Machine-learned estimates follow: all values approximate what the named method would give, and none is a calculation or measurement. Some random noise has been added.

For substitutional As at the boundary between SiGe(001) and a film of Lu (hcp) (remark: an idealized interface), estimated r2SCAN gives the segregation energy (negative when the best interface site is more stable than a site inside the semiconductor) as -2.17 eV.
Estimated r2SCAN+rVV10 predicts the interfacial work of separation for Rh(111) in contact with Si-ended La2SiO5(010) (X1 oxyorthosilicate structure) across an interface containing C at a coverage of 0.80 ML (remark: this method failed a lab check: a work of adhesion's change between two substrates) to be about 0.9 J/m².
The estimated r2SCAN prediction for the solute segregation energy (energy with the dopant at its preferred interface site less that with it in the semiconductor) of a single N atom replacing Si at the interface between ErSi (CrB type) and Si(110) (remark: an idealized interface) is -2.62 eV.
Estimated r2SCAN puts the dopant segregation energy (positive if the dopant prefers the semiconductor interior to every interface site) for interstitial N at the interface that Ge(001) forms with SrSi (remark: an idealized interface) at about -3.4 eV.
Our estimated HSE06 estimate of the binding energy (energy released when two neutral defects form a neutral pair) for silicon containing a substitutional H atom and Sc on the Si sublattice as nearest neighbours is about 3.0 eV.
Here the relaxed work of separation (cost per unit area of detaching the film, with the impurity on the more favourable face) for the TiAl(101)/HfO2(110) (polar orthorhombic hafnia structure) interface after the addition of Ti at 0.35 monolayer coverage (remark: this method failed a lab check: a work of adhesion's change between two substrates) is given by estimated r2SCAN+rVV10 as 2.54 J/m².
Evaluating the bulk-to-interface transfer energy (dopant energy at the best interface site minus that in the semiconductor) for H at an interstitial site at an interface site in the WSi2/Ge(001) stack (remark: an idealized interface) with estimated r2SCAN gives -1.3 eV.
Turning to an extra Ni atom between lattice sites at an interface site in the amorphous SiO2/Si(001) stack (remark: an idealized interface; a learned potential made the glass), the estimated r2SCAN bulk-to-interface segregation energy amounts to -0.22 eV.
The short answer is that the estimated r2SCAN+rVV10 interfacial work of separation (both surfaces relaxed, impurity retained by the one that binds it more strongly) for Pt(001) bonded to Sr-ended SrHfO3(101) (orthorhombic perovskite structure) with a sheet density of 6.0e14 B atoms per cm² in between (remark: this method failed a lab check: a work of adhesion's change between two substrates) is about 2.7 J/m2.
We consider a pair of adjacent defects in GaN (P63mc) comprising O occupying one N site and Pd substituting for Ga, for which the estimated HSE06 pair binding energy (energy of the isolated neutral defects minus that of the neutral pair) is about 1.63 eV.
For one Zn atom in an interstitial position next to one Zr atom in an interstitial position in germanium, the estimated HSE06 neutral complex binding energy is 1.58 eV.
The estimated HSE06 number for the neutral-interstitial binding energy of a vacant site bordered by one B in substitutional positions in silicon with Zr at an interstitial site attached is about 3.97 eV.
The predicted binding energy for ZnSe with S substituting for Se sitting right next to one Ni atom in an interstitial position (remark: all defects neutral), using estimated HSE06, is 0.6 eV.
System: one Cu atom in an interstitial position with an extra Ag atom between lattice sites as its nearest neighbour in Cu2O; functional: estimated HSE06; binding energy (drop in energy from two distant neutral defects to one neutral pair): 1.0 eV.
Entry for H occupying one Si site adjacent to Fe at an interstitial site in SiGe, ordered as zinc blende (the real alloy is random) (remark: all defects neutral): estimated HSE06 pairwise binding energy = about 2.7 eV.
The table lists the estimated HSE06 pairwise binding energy for the Mo adatom paired with Br occupying one Se site at nearest-neighbour distance in monolayer WSe2 (remark: all defects neutral) as 3.0 eV.
Estimated HSE06 | an extra Al atom on the monolayer next to one Br atom in place of a host Se atom in monolayer MoSe2 (remark: all defects neutral) | binding energy | 3.0 eV
Q: What is the estimated r2SCAN interface segregation energy for an interstitial Zr atom in the interfacial region of YPb2/Si(001) (remark: an idealized interface)? A: -1.34 eV.
